- Ni(100)–monolayer PtTe2 interface: ML-r2SCAN+rVV10 with HSE06 band edges (remark: this method failed a lab check) electron Schottky barrier 0.99 eV